Estimated by a model fitted to DFT

| Crystal | Theory | Remark | Result |
|---|---|---|---|
| P21/m TaS3(10-1)/I4/mmm ZrH2(101) | ML-r2SCAN+rVV10 | - | separation work 1.06 J/m2 |
| Cmcm Pd3S(111)/Cmce CoGe2(110) | ML-r2SCAN+rVV10 | - | separation work 3.15 J/m2 |
| Sb(0001) on CaO(110) (rock salt structure) | ML-r2SCAN+rVV10 | this method failed a lab check: a work of adhesion's change between two substrates | ideal work of separation (W_sep) 0.65 J/m2 |
| Cmcm Pd3S(001)/Fd-3m La2Hf2O7(110) | ML-r2SCAN+rVV10 | this method failed a lab check: work of separation | separation work 0.92 J/m2 |
| C2/m BiSe2(100)/P-62m SrAs(10-10) | ML-r2SCAN+rVV10 | - | separation work 1.22 J/m2 |
| Pnnm Pd2B(010)/Pmmn Cu3Ge(100) | ML-r2SCAN+rVV10 | - | separation work 2.45 J/m2 |
| Im-3m Nb(110) on P2/c LuTaO4(010) | ML-r2SCAN+rVV10 | this method failed a lab check: work of separation | separation work 1.55 J/m2 |
| C2/m CuAl(001)/P4/mmm CoPt(001) | ML-r2SCAN+rVV10 | - | separation work 3.96 J/m2 |
| interface between Pt3Sn(111) and V-terminated cubic perovskite-structured SrVO3(001) | ML-r2SCAN+rVV10 | this method has passed no lab check, and failed one on pairs that react | ideal work of separation (W_sep) 1.2 J/m2 |
| Fd-3m TiW(111) [bcc (111)]/P6/mmm YSi2(11-20) | ML-r2SCAN+rVV10 | - | separation work 3.46 J/m2 |
| P6222 TaGe2(0001)/P-3m1 SrMg2Bi2(10-11) | ML-r2SCAN+rVV10 | this method failed a lab check: work of separation | separation work 1.32 J/m2 |
| I-42d ZnCN2(110)/R-3c InF3(0001) | ML-r2SCAN+rVV10 | - | separation work 0.48 J/m2 |
| Fm-3m Pt(111)/P63/mmc Ti2GaC(0001) | ML-r2SCAN+rVV10 | - | separation work 6.16 J/m2 |
| Pm-3m LaMg(110)/Pm-3m ScPt(110) | ML-r2SCAN+rVV10 | - | separation work 2.01 J/m2 |
| Fm-3m Ir(110)/F-43m SiGe(110) | ML-r2SCAN+rVV10 | this method failed a lab check: work of separation | separation work 4.87 J/m2 |
| R-3m SrSn2As2(0001)/Fm-3m Ag(110) | ML-r2SCAN+rVV10 | - | separation work 1.03 J/m2 |
| P4/nmm LaOBr(001)/Pnma CaZrO3(010) | ML-r2SCAN+rVV10 | - | separation work 0.5 J/m2 |
| interface between Al(111) and rock salt-structured KCl(110) | ML-r2SCAN+rVV10 | this method failed a lab check: a work of adhesion's change between two substrates | ideal work of separation (W_sep) 0.37 J/m2 |
| Pmmn CuTe(001)/P-3m1 CaI2(0001) | ML-r2SCAN+rVV10 | this method failed a lab check: work of separation | separation work 0.19 J/m2 |
| Fd-3m YRh2(100)/Cmcm ZrGe2(021) | ML-r2SCAN+rVV10 | - | separation work 3.12 J/m2 |
| Pm-3m Cu3Au(100) on Pm-3m NdCd(100) | ML-r2SCAN+rVV10 | - | separation work 3.16 J/m2 |
| I-42m Cu2ZnGeSe4(001)/Fm-3m SrF2(110) | ML-r2SCAN+rVV10 | - | separation work 0.44 J/m2 |
| R-3m CuFeO2(01-12)/I-42m Cu2CdSnTe4(001) | ML-r2SCAN+rVV10 | - | separation work 0.65 J/m2 |
| Fm-3m YB12(111) on Fm-3m Cu(100) | ML-r2SCAN+rVV10 | - | separation work 3.86 J/m2 |
| Pmn21 WTe2(001)/Fm-3m Ag(110) | ML-r2SCAN+rVV10 | - | separation work 0.87 J/m2 |
| interface between Na(110) and B-type pentoxide-structured Nb2O5(111) | ML-r2SCAN+rVV10 | this method failed a lab check: a work of adhesion's change between two substrates | ideal work of separation (W_sep) 1.34 J/m2 |
| F-43m LiZnN(100)/P-421m BaS3(001) | ML-r2SCAN+rVV10 | - | separation work 1.04 J/m2 |
| Cmcm Nb2B3(010)/P-3m1 Ni2In3(10-10) | ML-r2SCAN+rVV10 | - | separation work 3.56 J/m2 |
| C2/m MnPS3(001)/Pmn21 Cu2CdSiS4(110) | ML-r2SCAN+rVV10 | - | separation work 0.26 J/m2 |
| Fm-3m Co(100)/I4/mcm Fe2B(101) | ML-r2SCAN+rVV10 | - | separation work 4.7 J/m2 |
| Pnma PdSi(011)/P6/mmm ScB2(11-20) | ML-r2SCAN+rVV10 | - | separation work 4 J/m2 |
| Pm-3m SrHg(110)/P63/mmc Be(10-11) | ML-r2SCAN+rVV10 | - | separation work 1.81 J/m2 |